Estimated by a model fitted to DFT

wurtzite GaN [P63mc], C atom occupying a N site next to an O atom at an interstitial site by ML-estimated HSE06 (remark: shallow levels aren't counted) → transition level above valence band (+1/0) 1.05 eV
anatase TiO2 [I41/amd], Zr_Ti substitutional defect as a nearest neighbour of one S atom in place of a host O atom by ML-predicted HSE06 (remark: shallow levels aren't counted) → thermodynamic charge transition level (+4/+2) from the valence band 2.03 eV
bulk 2H-WSe2, interstitial vanadium diffusion, 2+ charge state by surrogate HSE06 → migration barrier 1.49 eV
quartz-type GeO2, La_Ge-Ti_Ge pair by ML-estimated HSE06 (remark: shallow levels aren't counted) → ε(+2/+1) − E_V 0.51 eV